# Approximate values from a learned model for real and hypothetical materials (not first-principles results)

cubic magnesium aluminate (100)/tetragonal Zr₉S₂(101) / ML-r2SCAN+rVV10 (remark: this method failed a lab check) / W_sep: 3.06 J m⁻²
cubic calcium oxide (100)/orthorhombic barium bromide (001), lattice match 2 / ML-r2SCAN+rVV10 (remark: this method failed a lab check) / W_sep: 0.39 J m⁻²
cubic lead sulfide (100)/cubic copper niobium selenide (110) / ML-r2SCAN+rVV10 (remark: this method failed a lab check) / W_sep: 0.68 J m⁻²
orthorhombic thorium diselenide (001)/monoclinic ditellurium pentoxide (10-1), lattice match 2 / ML-r2SCAN+rVV10 (remark: this method failed a lab check) / W_sep: 1.42 J m⁻²
orthorhombic tungsten ditelluride (001)/tetragonal copper(I) sulfide (100) / ML-r2SCAN+rVV10 (remark: this method failed a lab check) / W_sep: 0.38 J m⁻²
tetragonal titanium diantimonide (112)/rhombohedral aluminum fluoride (0001) / ML-r2SCAN+rVV10 (remark: this method failed a lab check) / W_sep: 0.88 J m⁻²
cubic YPd₃(100)/cubic aluminum arsenide (110) / ML-r2SCAN+rVV10 (remark: this method failed a lab check) / W_sep: 2.36 J m⁻²
monoclinic scandium disilicate (110)/hexagonal vanadium aluminum carbide (0001) / ML-r2SCAN+rVV10 (remark: this method failed a lab check) / W_sep: 2.28 J m⁻²